Output of a DFT surrogate (not simulated directly):

With ML-r2SCAN meta-GGA, we obtain for Sr2Ti7O16 (space group R-3, no. 148) a low-frequency dielectric constant of 83.
With ML-r2SCAN and HSE06, we obtain for Ba3Tb3Ti3Cl3O17 (space group Imm2, no. 44) a low-frequency dielectric constant of 22.4.
Calculations on CsAgAu2Se2 (space group C2/m, no. 12) with ML-r2SCAN+rVV10 yield a low-frequency dielectric constant of 8.5.
With ML-r2SCAN and r2SCAN+rVV10, we obtain for SrCaZnAsP (space group Cmc21, no. 36) a low-frequency dielectric constant of 15.9.
With ML-r2SCAN meta-GGA, we obtain for BaFeVO5 (space group C2/c, no. 15) a low-frequency dielectric constant of 18.6.
Calculations on Al2VI8 (space group C2/c, no. 15) with ML-r2SCAN+U+rVV10 and HSE06 yield a low-frequency dielectric constant of 4.91.
With ML-r2SCAN and r2SCAN+rVV10, we obtain for Y4Bi4TeSe10S (space group R3m, no. 160) a low-frequency dielectric constant of 29.4.
Calculations on Sb2WN2O13 (space group C2/c, no. 15) with ML-HSE06 hybrid DFT yield a low-frequency dielectric constant of 8.4.
Calculations on Ca2InAlF8 (space group P2/m, no. 10) with ML-r2SCAN+rVV10 yield a low-frequency dielectric constant of 13.4.
With ML-r2SCAN+U, with HSE06's ε∞, we obtain for NaBa8Cu3(AsO4)7(SO4) (space group P1, no. 1) a low-frequency dielectric constant of 8.8.
With ML-HSE06 hybrid DFT, we obtain for Ga2Nb4O13 (space group C2/m, no. 12) a low-frequency dielectric constant of 20.3.
With ML-r2SCAN meta-GGA, we obtain for BaHf(GaO3)2 (space group R-3) a low-frequency dielectric constant of 14.3.